Surrogate-model predictions

| crystal | case | theory | remark | result |
|---|---|---|---|---|
| m-HfO2 | complex formed by Mg at the Hf position and P at the O position | surrogate HSE06 hybrid DFT | shallow levels aren't counted | (+5/+3) CTL below the CBM 4.42 eV |
| 4H-SiC | diffusion of the K_C-Vac_C complex, 1+ charge state | surrogate r2SCAN meta-GGA | - | migration barrier 4.88 eV |